Machine-learning estimates, not calculations

## P63/mmc Ru2B3(10-12) on Pnma PdSi(101)
estimated r2SCAN+rVV10 results
ideal work of separation: 3.17 J/m^2